Learned estimates of DFT results for known or invented materials:

ML-r2SCAN+rVV10 run on NaHoS2(10-14) grown on TiIr3(111) (remark: this method failed a lab check) finished: interfacial work of separation = 1.90 J/m^2